Task: estimate the ML model of a dielectric-dependent hybrid + SOC result for β-Al1.5Ga0.5O3/β-AlIn0.5Ga0.5O3 on β-Al0.25Ga1.75O3(001) (remark: this method failed a lab check).
Answer: Ec(β-AlIn0.5Ga0.5O3) - Ec(β-Al1.5Ga0.5O3) -1.19 eV

Task: estimate the ML-r2SCAN+rVV10 result for a HfRu(110)/LuRh2(100) stack (remark: this method failed a lab check).
Answer: work of interfacial separation 4.09 J m⁻²

Task: estimate the ML-HSE06 result for triclinic LiSn3SbTe5 (space group P1, triclinic).
Answer: ΔEf -0.35 eV per atom

Task: estimate the ML-r2SCAN+rVV10 result for cubic IrOSe (space group P213, cubic).
Answer: ΔEf -0.52 eV per atom

Task: estimate the ML-r2SCAN result for Hf5Ge3 on CdZnTe2(001).
Answer: interfacial energy γ 0.45 J m⁻²

Task: estimate the ML model of the study of a defect (r2SCAN, against HSE06's band edges, with one trapped carrier's self-interaction removed) result for Ni on Mo's site in Sr3MoO6 (space group R-3) (remark: further charges may be stable).
Answer: defect formation energy E_f (EF at midgap, most favorable chemical potentials) 2.53 eV

Q: What does ML-r2SCAN give for the Cu–Mn antisite pair in tetragonal ZrCu2Mn2 (space group I4/mmm, tetragonal) (charge: 0)?
A: The energy required to interchange two atoms on nearby lattice sites is 0.14 eV.

Q: What does ML-r2SCAN+rVV10 give for amorphous 64SiO2-16.3B2O3-19.8ZnO (mol%) (remark: a learned potential made the glass)?
A: The formation energy is -2.66 eV per atom.

Task: estimate the ML-r2SCAN+rVV10 result for tetragonal Tm4BGe3 (space group I4/mmm, tetragonal).
Answer: ΔEf -0.77 eV per atom

Q: What does ML-r2SCAN+rVV10 with HSE06 band edges give for 1L GaS/TaC(100) (remark: this method failed a lab check)?
A: The barrier height ΦBn is 0.30 eV.

Q: What does ML-r2SCAN give for tetragonal BaPd2Zn9 (space group I41/amd, tetragonal)?
A: The bare plasma frequency ωpl is 3.54 eV.

Q: What does ML-r2SCAN give for Fe43Zr23B34 metallic glass (remark: a learned potential made the glass; the modulus is about 15% above a fully relaxed glass's)?
A: The Young's modulus (Y) is 166 GPa.